A fitted model's guesses for materials that may not exist.

Compound, Method, Remark, Result
Zn0.1875Mg0.8125Se/GaAs on GaAs(110), ML-HSE06 with spin–orbit coupling, this method failed a lab check, conduction band lineup (GaAs measured from Zn0.1875Mg0.8125Se) -0.33 eV
In0.25Al0.75P/In0.5Al0.5As on AlAs(001), ML-HSE06 with spin–orbit coupling, this method failed a lab check, conduction band lineup (In0.5Al0.5As measured from In0.25Al0.75P) 0.18 eV
AlAs0.8125Sb0.1875/GaP0.25Sb0.75 on InAs0.0625P0.9375(001), ML-HSE06 with spin–orbit coupling, this method failed a lab check, conduction band lineup (GaP0.25Sb0.75 measured from AlAs0.8125Sb0.1875) 0.11 eV
Hg0.5625Cd0.4375S0.25Se0.75/InP on GaSb(001), ML-HSE06 with spin–orbit coupling, this method failed a lab check, conduction band lineup (InP measured from Hg0.5625Cd0.4375S0.25Se0.75) 0.70 eV